* FeGa35N36 (space group P3m1), (110) surface: ML-r2SCAN surface energy 1.97 J/m²
* KAlF<sub>4</sub> (space group P2<sub>1</sub>/m, monoclinic): ML-r2SCAN static dielectric constant 5.45